README: all listed values are machine-learned estimates of what the stated method would give and should not be cited as calculations or measurements. Some random noise has been added.

This section concerns ZrO2(-111) (baddeleyite structure) coated with Pb(111), with S impurities at 3.8e14 cm⁻² at the boundary (remark: this method failed a lab check: a work of adhesion's change between two substrates), whose relaxed adhesion energy (work per area to split the interface, minimized over which surface keeps the impurity) in ML-estimated r2SCAN+rVV10 is 0.84 J/m².
If ML-estimated r2SCAN is used for the Au(111)/rhombohedral trifluoride-type AlF3(11-20) boundary decorated with S at a dose of 1.1e15 cm^-2 (remark: not checked against measurements), the resulting relaxed adhesion energy (work per area to split the interface, minimized over which surface keeps the impurity) is 0.1 J/m².
The ML-estimated r2SCAN number for the separation energy per unit area (after relaxation, impurity kept on the side that minimizes the energy) of an interface holding C at a dose of 1.1e15 cm^-2 between Pd(001) and C-ended tungsten carbide-type WC(0001) (remark: not checked against measurements) is about 3.4 J/m2.
We report the ML-estimated r2SCAN+rVV10 work of separation after relaxation for W(110)/CaZrO3(001) (orthorhombic perovskite structure) with 9.8 atoms of Cr per square nanometre between film and substrate (remark: this method failed a lab check: a work of adhesion's change between two substrates) as 1.90 J/m².
Note on Bi(0001) bonded to fluorite-type CoSi2(110) with 1.0e15 H atoms per square centimetre in between (remark: this method has passed no lab check, and failed one on pairs that react): relaxed interfacial work of separation with ML-estimated r2SCAN+rVV10 is 0.52 J/m2.
The ML-estimated r2SCAN value of the relaxed separation work for an overlayer of Bi(0001) on Sc-ended aluminium diboride-type ScB2(0001) with S at an areal density of 9.0 nm^-2 at the buried interface (remark: not checked against measurements) is 0.5 J/m2.
In the case of Na(110) deposited over 1.33 ML of N on Ru-ended caesium chloride-type RuSi(111) (remark: not checked against measurements), the interfacial work of separation (both surfaces relaxed, impurity retained by the one that binds it more strongly) from ML-estimated r2SCAN is 1.4 J/m2.
When an interface holding Cl at a coverage of 0.25 ML between CuZn(110) and baddeleyite-type HfO2(111) (remark: this method failed a lab check: a work of adhesion's change between two substrates) is treated with ML-estimated r2SCAN+rVV10, the relaxed separation energy per unit area is about 0.7 J/m2.
In this work, the work of separation for CuPd(110) on ZnGa2O4(001) (spinel structure) with 5.8e14 H atoms per square centimetre where the two meet (remark: not checked against measurements) at the ML-estimated r2SCAN level is 0.6 J/m².
With the ML-estimated r2SCAN+rVV10 functional, the film-substrate work of separation (including relaxation, with the impurity remaining on the surface where it is more stable) for Ta(110) bonded to bixbyite-type Sc2O3(110) with 5.9 H atoms per square nanometre in between (remark: this method failed a lab check: a work of adhesion's change between two substrates) works out to 1.6 J/m².
When the Ir(111)/antifluorite-type Na2O(111) junction incorporating N at 0.11 monolayer coverage (remark: not checked against measurements) is treated with ML-estimated r2SCAN, the film-substrate work of separation (including relaxation, with the impurity remaining on the surface where it is more stable) is 0.73 J/m2.
[ML-estimated r2SCAN] The relaxed work of adhesion for Pd(001) on CrB-type VB(101) with 0.78 ML of Cl between them (remark: not checked against measurements) is about 0.4 J/m².
For a film of NiAl(110) on ZrSi(111) (FeB structure) with a sheet density of 1.2e15 Ti atoms per cm² at the interface (remark: not checked against measurements), the relaxed separation work at the ML-estimated r2SCAN level of theory is 3.3 J/m².
Going by ML-estimated r2SCAN, the work of adhesion (energy per area to part the interface into relaxed surfaces, leaving the impurity where the energy is lower) for the Au(001)/W2B(101) (CuAl2 structure) stack with 2.5 atoms/nm² of F between the layers (remark: not checked against measurements) should be 1.71 J/m².
In the case of the Sr(001)/Ti-ended Ti5Si3(0001) (Mn5Si3 structure) interface with Cr at 10.5 atoms per nm² (remark: this method has passed no lab check, and failed one on pairs that react), the separation energy per unit area (after relaxation, impurity kept on the side that minimizes the energy) from ML-estimated r2SCAN+rVV10 is about 1.9 J/m2.
Note on the Nb(110)/LiYF4(101) (scheelite structure) stack with 2.2e14 P atoms per square centimetre between the layers (remark: not checked against measurements): relaxed work of separation (cost per unit area of detaching the film, with the impurity on the more favourable face) with ML-estimated r2SCAN is about 0.44 J/m².
The short answer is that the ML-estimated r2SCAN relaxed separation energy per unit area for the Re(0001)/TaN-ended TaN(11-21) (ε-TaN structure) junction incorporating an amount of S equivalent to 0.81 ML (remark: not checked against measurements) is about 1.4 J/m2.
With exchange and correlation described by ML-estimated r2SCAN+rVV10, the relaxed separation energy per unit area for the TiN(001)/TiSi-ended Ti5Si3(0001) (Mn5Si3 structure) junction incorporating a sheet density of 4.9e14 F atoms per cm² (remark: this method has passed no lab check, and failed one on pairs that react) is 1.0 J/m².
